Estimates for ideal, clean interfaces

P21/m Ta2Se3(10-1) on Pnma TiSi(210); estimated r2SCAN+rVV10; work of separation W_sep 0.73 J/m2
Ta₄N₅(100) [I4/m] on a PdSi(111) [Pnma] substrate; estimated r2SCAN+rVV10; work of separation W_sep 2.28 J/m2
LaSb(100) [Fm3̄m] on a BaCl₂(100) [Pnma] substrate; estimated r2SCAN+rVV10 (remark: this method failed a lab check: work of separation); work of separation W_sep 0.7 J/m2
Fm-3m BaSe(100) on P-3m1 ZrS2(0001); estimated r2SCAN+rVV10; work of separation W_sep 0.42 J/m2
Pb(100) [Fm3̄m] on a Nb₃Si₂(111) [P4/mbm] substrate; estimated r2SCAN+rVV10; work of separation W_sep 2.19 J/m2
C(0001) [P6₃/mmc] on a MgTe(101̄0) [P6₃mc] substrate; estimated r2SCAN+rVV10 (remark: this method failed a lab check: work of separation); work of separation W_sep 0.22 J/m2
P2/c YTaO4(001) on Pbcn BiVO4(010); estimated r2SCAN+rVV10; work of separation W_sep 1.75 J/m2
Ta₂N(0001) [P3̄1m] on a NdAlO₃(0001) [R3̄c] substrate; estimated r2SCAN+rVV10 (remark: this method failed a lab check: work of separation); work of separation W_sep 2.34 J/m2